Predictions of a model fitted to DFT:

Calculations on In0.25Al0.125Ga0.625As/In0.125Ga0.875As on GaAs(001) with ML-HSE06 + SOC (remark: this method failed a lab check) yield a CBM of In$_{0.125}$Ga$_{0.875}$As relative to In$_{0.25}$Al$_{0.125}$Ga$_{0.625}$As of -0.04 eV.